compound	symmetry	method	estimated band gap [eV]
Lu24Sc36Zn5In15	P4/mmm	ML-r2SCAN	0.0